Learned estimates of DFT results:

We ran ML-r²SCAN+U on Cr2PdF8 (C2/m) (at 300 K) and found that its median phonon lifetime (heat-carrying modes) is 5.0 ps.
When the osmium(0001)/molybdenum monoboride (112) (α-MoB structure) interface is calculated with ML-r²SCAN+rVV10 (remark: this method failed a lab check), the Young contact angle θ$_Y$ is 68 °.
We ran ML-r2SCAN on YCu$_3$Ca$_2$ (P6/mmm) and found that its α$_s$ (opaque sample) is 32.3 %.
When the Ga$_{Sn}$ defect in ZnSnO$_3$ (R3c) (at the defect's most favorable μ limit) is calculated with ML-r²SCAN with HSE06 band edges (remark: further charges may be stable), the defect formation energy at the valence band maximum (q = -1) is 3.07 eV.
We ran ML-r²SCAN shifted to the HSE06 gap on Be$_{16}$I$_7$BrF$_{24}$ (Pmmn) and found that its limiting efficiency of a 0.5-micrometre-thick solar cell based on the direct absorption spectrum is 0.0 %.
When Ta$_2$SiAg$_6$Te$_7$S$_6$ (R3m) is calculated with ML-r²SCAN+rVV10 and r²SCAN, the dimensionless Fröhlich hole–phonon coupling constant is 0.42.
We ran ML-HSE06 on SrGa$_2$Se$_4$ (Cccm) and found that its estimated direct band gap with SOC is 2.91 eV.
When Ag$_3$BiO$_3$ (Pca2$_1$) is calculated with ML-r2SCAN, the thin-film piezo coefficient e31f (max.) is 0.57 C m⁻².
We ran ML-r2SCAN on Y$_2$Pt$_4$CuAs$_3$ (P-4m2) and found that its Im ε$_{inter}$ at ħω = 1.5 eV is 17.4.
We ran ML-r²SCAN and HSE06 on CoCuF$_5$ (P-1) and found that its wavenumber of the most intense infrared band is 533 1/cm.
We ran ML-r2SCAN on Zn2WO5 (C2/m) and found that its summed IR intensity ΣI_IR is 5095 km/mol.
We ran ML-r2SCAN on Ru$_5$B$_2$ (Cm) and found that its single-crystal elastic constant C66 is 136.7 GPa.
When Cs$_4$CaNiO$_4$ (Cmc2$_1$) is calculated with ML-r²SCAN+U, the piezoelectric stress coefficient e$_{33}$ maximized over crystal orientation is 0.21 C m⁻².
When Yb$_2$YW$_3$C$_6$ (I-4m2) is calculated with ML-r2SCAN, the reflectance at 550 nm is 42.3 %.
We ran ML-r2SCAN on AgBiS$_2$ (R-3) (absolute temperature 300 K) and found that its lattice thermal diffusivity (D$_{lat}$) is 0.43 mm²/s.
When SmAgS2 (P43212) is calculated with ML-r²SCAN+rVV10 shifted to the HSE06 gap (remark: 4f levels left out), the estimated onset energy in excess of the band gap E$_g$ is 0.283 eV.
When Ta$_7$Mo (Fmm2) is calculated with ML-r²SCAN+rVV10, the density of states at the Fermi energy is 1.09 per eV per atom.
We ran ML-r²SCAN+rVV10 shifted to the HSE06 gap on CdZnGe2As4 (I-4) and found that its static electronic birefringence is 0.028.
We ran ML-PBEsol+U on BiFeSe$_3$ (R3m) and found that its absolute value of the hydrostatic piezoelectric charge coefficient is 19.65 pC/N.
We ran ML-r2SCAN on Sc4PdIr3 (Pm) and found that its R$_{min}$ at the reflectivity dip is 42.2 %.
When RbSn(SeO4)F (P-1) is calculated with ML-r2SCAN, the estimated direct band gap with SOC is 4.03 eV.
When Sr$_6$ScAl(GaO$_3$)$_6$ (R-3) is calculated with ML-r2SCAN, the frequency of the highest phonon mode is 797 1/cm.
We ran ML-r2SCAN on Sr7CsIr2O12 (R32) and found that its vibrational free energy F$_{vib}$ at T = 50 K is 49.7 meV per atom.
When CuSnS (Pmn2$_1$) is calculated with ML-r2SCAN, the Im ε$_{inter}$ at ħω = 3 eV is 12.3.